Estimates, from a fitted model

Columns: ML-estimated thermal conductivity k [W/(m K)]; ML-estimated heat of formation [eV/atom]; ML-estimated Debye temperature [K]; ML-estimated volume per atom [Å³]
TlMn2PS4 = 1.3 -0.68 220 22.6
CeIn4As12 = 1.4 -0.31 233 23.7
Se0.48Te0.52 = 1.7 -0.03 156 29.4
Al0.99Sn0.01N = 90 -1.6 943 10.43
YbEu2Bi2 = 1.5 -1.1 158 35.6
Lu2Se3 = 3.1 -2.0 216 27.0
Ba0.0101Ca0.9979Mg0.984Fe0.005Mn0.003C2O6 = 5.4 -2.4 574 10.66
CaMn0.3Fe1.7As2 = 2.5 -0.62 251 17.75
Sc0.07Al0.93N = 16 -1.7 896 10.70
BiK2Cl3F2 = 0.71 -2.1 201 23.4
Mo2YKS3O17 = 2.1 -2.0 337 14.30
Bi2SnSe5 = 0.9 -0.35 178 27.7
Al2GeO5 = 8 -2.9 723 10.66
Ag3InTe3 = 0.33 -0.24 137 28.1
WFe2Ga = 15 -0.10 382 12.72
ZrMn2S6 = 4.8 -1.1 305 19.87
CaFe2As1.98P0.02 = 3.0 -0.59 249 17.16
PbTiS3 = 0.8 -1.1 220 21.9
SnS0.03Se0.97 = 1.4 -0.45 189 26.6
TaSe1.87Te0.13 = 3.5 -0.9 192 22.2
Tb2Sb4PdSe4O8 = 1.6 -1.7 238 18.38
PrHO2 = 2.9 -2.8 354 12.40
Sr3CaPtO6 = 1.9 -2.6 401 14.21
Au3AsO4 = 2.5 -0.48 171 14.88